Surrogate-model predictions

{"compound": "low quartz (silicon dioxide)", "system": "defect pair of a missing Si atom and an interstitial K atom", "method": "ML-predicted HSE", "remark": "shallow levels aren't counted", "(-/0) defect level above the top of the valence band [eV]": 3.03}
{"compound": "C-type yttrium(III) oxide", "system": "defect pair of a Te substitutional on O and an interstitial Co atom", "method": "surrogate HSE", "remark": "shallow levels aren't counted", "(2+/3+) defect level above the top of the valence band [eV]": 1.23}
{"compound": "rhombohedral LaAlO3", "space_group": "R-3c", "system": "C on La's site next to interstitial N", "method": "ML-predicted HSE", "remark": "shallow levels aren't counted", "(4-/2-) defect level above the top of the valence band [eV]": 4.5}
{"compound": "HfZrO4", "space_group": "Pc", "system": "vacancy of Zr next to interstitial Na, an ordered alloy", "method": "ML-predicted HSE", "remark": "shallow levels aren't counted", "(3-/-) defect level above the top of the valence band [eV]": 1.72}
{"compound": "wurtzite AlN", "space_group": "P63mc", "system": "Al on N's site next to Ca on Al's site", "method": "ML-estimated HSE", "remark": "shallow levels aren't counted", "(-/0) defect level above the top of the valence band [eV]": 3.95}
{"compound": "hafnon (hafnium orthosilicate)", "system": "defect pair of a missing Si atom and an interstitial Mn atom", "method": "estimated HSE", "remark": "shallow levels aren't counted", "(4-/3-) defect level above the top of the valence band [eV]": 6.85}
{"compound": "antiferrodistortive strontium titanium oxide", "system": "defect pair of an Ag substitutional on Sr and a Lu substitutional on Sr", "method": "estimated HSE", "remark": "shallow levels aren't counted", "(0/+) defect level above the top of the valence band [eV]": 0.65}
{"compound": "A-type lanthanum(III) oxide", "system": "defect pair of a N substitutional on O and a S substitutional on O", "method": "ML-predicted HSE", "remark": "shallow levels aren't counted", "(3+/5+) defect level above the top of the valence band [eV]": 1.66}